Surrogate-model predictions for possibly hypothetical materials (not calculations).

ML-r2SCAN+U gives the (10-14) face of trigonal magnesium tantalum oxide Mg4Ta2O9 (P-3c1) an E_vac − E_VBM of 6.85 eV.
ML-r2SCAN+rVV10 gives the (0001) surface of TaZrO4 (P-3) an E_vac − E_VBM of 4.15 eV.
ML-r2SCAN+rVV10 predicts that the (10-1) face of monoclinic Ag6Be3Se12Si2Sn (Pc) has an E_vac − E_VBM of 5.68 eV.
ML-r2SCAN+rVV10 predicts that the (001) surface of Li2CdHfTe4 (C2/c) has an E_vac − E_VBM of 4.80 eV.
ML-r2SCAN+U gives the (2-1-14) surface of CoPtF6 (P-31c) an E_vac − E_VBM of 8.24 eV.
ML-r2SCAN+U+rVV10 gives the (103) surface of MgGaVO4 (P4122) an E_vac − E_VBM of 4.70 eV.
ML-r2SCAN predicts that the (100) face of orthorhombic magnesium cadmium telluride MgCd2Te3 (Cmc21) has an E_vac − E_VBM of 5.93 eV.
ML-PBEsol gives the (010) face of orthorhombic gold aluminum tungsten oxide AuAlWO6 (Pbcm) an E_vac − E_VBM of 7.43 eV.
ML-r2SCAN predicts that the (001) face of tetragonal Br2Cu2O5Te2 (P-4) has an E_vac − E_VBM of 6.72 eV.
ML-r2SCAN+rVV10 predicts that the (0001) face of rhombohedral Ca3S4Se2Tl6 (R-3m) has an E_vac − E_VBM of 4.24 eV.
ML-r2SCAN gives the (010) surface of Ag2MgGeS4 (Pmn21) an E_vac − E_VBM of 5.70 eV.
ML-r2SCAN gives the (10-1) face of monoclinic Cu10Mg3S20Sn5Zn2 (C2) an E_vac − E_VBM of 5.26 eV.
ML-r2SCAN+U+rVV10 gives the (001) face of tetragonal copper cobalt oxide Cu3Co9O16 (P-4) an E_vac − E_VBM of 5.97 eV.
ML-r2SCAN predicts that the (010) face of monoclinic yttrium gallium nitride YGa3N4 (Cm) has an E_vac − E_VBM of 4.33 eV.
ML-r2SCAN predicts that the (001) face of triclinic tungsten molybdenum oxide WMoO6 (P-1) has an E_vac − E_VBM of 8.06 eV.
ML-r2SCAN predicts that the (001) face of orthorhombic AsCl2Na5S4 (Amm2) has an E_vac − E_VBM of 5.55 eV.
ML-r2SCAN predicts that the (01-12) face of rhombohedral barium aluminum oxide Ba3Al4O9 (R32) has an E_vac − E_VBM of 4.45 eV.
ML-r2SCAN predicts that the (130) face of orthorhombic magnesium thorium sulfide MgThS3 (Cmcm) has an E_vac − E_VBM of 5.38 eV.
ML-r2SCAN gives the (001) surface of NdGaN2 (I-42d) (remark: 4f levels left out) an E_vac − E_VBM of 3.92 eV.
ML-r2SCAN+rVV10 gives the (010) surface of Al3AsSe3 (Cm) an E_vac − E_VBM of 5.77 eV.
ML-r2SCAN predicts that the (101) face of tetragonal strontium indium oxide Sr3In2O6 (I4/mmm) has an E_vac − E_VBM of 4.70 eV.
ML-r2SCAN gives the (01-11) face of trigonal zirconium molybdenum oxide ZrMo2O8 (P-3m1) an E_vac − E_VBM of 8.64 eV.
ML-r2SCAN gives the (100) face of tetragonal GeMn2Te4 (I-4) an E_vac − E_VBM of 5.24 eV.
ML-r2SCAN+rVV10 gives the (10-10) surface of InGaS3 (P31c) an E_vac − E_VBM of 6.32 eV.